Predictions of a model fitted to DFT for known or invented materials (not simulated directly).

ML-DFT (r2SCAN) gives AgGa4Mg5 (space group P4/mmm) a luminous transmittance T_lum for a 10 nm thin film of 28.6 %.
ML-HSE06+D3 gives TlHoSe2 (space group R-3m) (remark: 4f levels left out) a predicted band gap with SOC of 1.52 eV.
ML-r2SCAN with spin–orbit coupling predicts that BaO8Sb2Sr2 (space group P2_13) has a k-linear conduction-band spin-splitting coefficient of 0.0615 eV Å.
ML-r2SCAN+rVV10 gives AsGaS3 (space group C2/m) a mean vibrational frequency of 211 cm⁻¹.
ML-DFT (r2SCAN) predicts that CoSc3Te2Zr3 (space group P-62m) has a highest plasma frequency ω_p in any direction of 3.87 eV.
ML-r2SCAN+rVV10 gives As2CY6 (space group P2_1/c) an E_coh per atom of 5.36 eV per atom.
ML-DFT (r2SCAN) predicts that Ca3HfTi2O9 (space group Pmm2) has a vib. free energy (600 K) of -52 meV per atom.
ML-r2SCAN shifted to the HSE06 gap predicts that Cd2OS (space group Pnma) has a photon energy hν at the 1 per micron onset of direct absorption of 1.29 eV.